tetragonal tin dioxide (101)/cubic gallium phosphide (110) junction / ML-r²SCAN+rVV10 / interfacial dipole shift: 0.6 eV
trigonal bismuth phosphate (0001)/cubic boron nitride (110) junction / ML-r²SCAN+rVV10 / interfacial dipole shift: -0.6 eV